Surrogate-model predictions

estimated hybrid DFT (HSE06) predicts that a Fe interstitial defect complexed with a P-for-Hf substitution in monoclinic hafnia [No. 14] has a binding energy for EF at midgap (positive = bound) of 0.72 eV.

estimated hybrid DFT (HSE06) gives a K-for-Zn substitution complexed with a F-for-O substitution in zinc(II) oxide a binding energy for neutral pair from neutral constituents (positive = bound) of 3.64 eV.

estimated hybrid DFT (HSE06) gives P on Cu's site next to P on Cu's site in Cu2O [Pn-3m] a binding energy for EF at midgap (positive = bound) of 0.56 eV.

surrogate hybrid DFT (HSE06) predicts that a Na interstitial defect complexed with a Sn-for-Mg substitution in magnesia has a binding energy for Sn_Mg× + Na_i• ⇌ (Sn_Mg–Na_i)• (positive = bound) of 0.16 eV.

ML-hybrid DFT (HSE06) predicts that diffusion of interstitial Si in aluminum arsenide (doubly negative) has a migration barrier of 1.13 eV.

ML-hybrid DFT (HSE06) gives a Fe interstitial defect complexed with a Be-for-Ga substitution in gallium(III) arsenide a binding energy for Be_Ga′ + Fe_i× ⇌ (Be_Ga–Fe_i)′ (positive = bound) of 0.15 eV.

surrogate hybrid DFT (HSE06) predicts that a H interstitial defect complexed with a C-for-O substitution in anatase titania (remark: shallow levels aren't counted) has a (5+/7+) defect level above the top of the valence band of 2.32 eV.

surrogate hybrid DFT (HSE06) gives W on Al's site next to a vacancy of O in theta-Al2O3 [C2/m] (remark: shallow levels aren't counted) a (3+/4+) defect level above the top of the valence band of 1.81 eV.

surrogate hybrid DFT (HSE06) gives As on Zr's site next to Sc on Hf's site in HfZrO4 [Pc] (an ordered alloy) a binding energy for neutral pair from neutral constituents (positive = bound) of 3.37 eV.

surrogate hybrid DFT (HSE06) predicts that In on C's site next to In on Si's site in 4H-SiC [P63mc] has a binding energy for In_C•• + In_Si′ ⇌ (In_C–In_Si)• (positive = bound) of 1.41 eV.

surrogate hybrid DFT (HSE06) gives an O interstitial complexed with a Ti-for-Be substitution in bromellite (beryllia) a binding energy for Ti_Be• + O_i′′ ⇌ (Ti_Be–O_i)′ (positive = bound) of 3.23 eV.

ML-predicted hybrid DFT (HSE06) gives Si migration by the interstitial mechanism in ZnS [F-43m] (zinc-blende, charge 0) a migration barrier of 0.82 eV.

surrogate hybrid DFT (HSE06) gives a K-for-Ga substitution complexed with an Al-for-Ga substitution in IGZO [No. 10] (ordered alloy) (remark: shallow levels aren't counted) a (0/+) defect level below the bottom of the conduction band of 2.54 eV.

surrogate hybrid DFT (HSE06) gives Al on N's site next to Hf on Al's site in wurtzite AlN [P63mc] a binding energy for Al_N•• + Hf_Al• ⇌ (Al_N–Hf_Al)••• (positive = bound) of -0.24 eV.

surrogate hybrid DFT (HSE06) predicts that a La-site vacancy complexed with a Li-for-La substitution in hexagonal lanthana [No. 164] has a binding energy for Li_La× + V_La′ ⇌ (Li_La–V_La)′ (positive = bound) of 1.19 eV.

surrogate hybrid DFT (HSE06) predicts that a Cu interstitial defect complexed with P at a substitutional site in silicon has a binding energy for neutral pair from neutral constituents (positive = bound) of 0.45 eV.

surrogate hybrid DFT (HSE06) gives a Cd-for-Si substitution complexed with an As-for-Si substitution in α-quartz silicon dioxide (remark: shallow levels aren't counted) a (0/+) defect level above the top of the valence band of 0.89 eV.

ML-estimated hybrid DFT (HSE06) predicts that a F interstitial defect complexed with a Cl-for-N substitution in sinoite (disilicon dinitride oxide) has a binding energy for EF at the VBM (positive = bound) of 0.89 eV.

ML-predicted hybrid DFT (HSE06) predicts that a N interstitial defect complexed with a Ca-for-Ga substitution in β-gallium(III) oxide (remark: shallow levels aren't counted) has a (+/2+) defect level above the top of the valence band of 0.47 eV.

ML-predicted hybrid DFT (HSE06) predicts that a Be interstitial defect complexed with a Re-for-Zn substitution in zinc telluride has a binding energy for Re_Zn• + Be_i× ⇌ (Re_Zn–Be_i)• (positive = bound) of 0.92 eV.

ML-estimated hybrid DFT (HSE06) predicts that Ge on C's site next to vanadium (V, which isn't a vacancy) on C's site in C [Fd-3m] has a binding energy for Ge_C× + vanadium_C′ ⇌ (Ge_C–vanadium_C)′ (positive = bound) of -0.97 eV.

ML-estimated hybrid DFT (HSE06) gives antisite Si on the N sublattice complexed with a Nb-for-Si substitution in β-silicon nitride (remark: shallow levels aren't counted) a (3+/4+) defect level above the top of the valence band of 0.38 eV.

ML-predicted hybrid DFT (HSE06) gives a Cu interstitial defect complexed with a Cu interstitial defect in cubic scandia a binding energy for Cu_i•• + Cu_i•• ⇌ (Cu_i–Cu_i)•••• (positive = bound) of -0.73 eV.

ML-hybrid DFT (HSE06) predicts that In on B's site next to a vacancy of N in BN [F-43m] has a binding energy for In_B× + V_N••• ⇌ (In_B–V_N)••• (positive = bound) of 2.86 eV.